Machine-learning estimates, not calculations

[surrogate HSE06] SnO (space group P4/nmm), iodine migration by the vacancy mechanism, tetragonal, on O's site, paired with a vacancy of O, charge +3: energy barrier for diffusion (excluding formation) = 1.71 eV
[ML-estimated HSE06] rutile GeO2, B on Ge's site next to Ba on Ge's site (remark: shallow levels aren't counted): ε(0/-1) above the valence band maximum = 1.06 eV